Estimates from a network trained on simulations for known or invented materials:

At the ML-r2SCAN+U level, the orthorhombic Li6MnO4 (100) surface (Pnma, orthorhombic) shows an ionization potential of 2.73 eV.
At the ML-r2SCAN+rVV10 with HSE06 band edges level, Fm-3m CeO2(110) on Fd-3m Si(100), fit 2 shows a band offset VBM(CeO2) − VBM(Si) of -2.25 eV.